| compound | method | remark | result |
|---|---|---|---|
| β-Al0.5In0.25Ga1.25O3/β-Al1.25In0.25Ga0.5O3 on β-AlGaO3(010) | an ML model of a dielectric-dependent hybrid with spin–orbit coupling | this method failed a lab check | conduction band lineup (β-Al$_{1.25}$In$_{0.25}$Ga$_{0.5}$O$_3$ measured from β-Al$_{0.5}$In$_{0.25}$Ga$_{1.25}$O$_3$) 0.55 eV |
| BaSn0.25Ti0.75O3/K0.5Na0.5TaO3 on Sr0.5Pb0.5Hf0.5Ti0.5O3(001) | an ML model of a dielectric-dependent hybrid with spin–orbit coupling | this method failed a lab check | conduction band lineup (K$_{0.5}$Na$_{0.5}$TaO$_3$ measured from BaSn$_{0.25}$Ti$_{0.75}$O$_3$) 0.26 eV |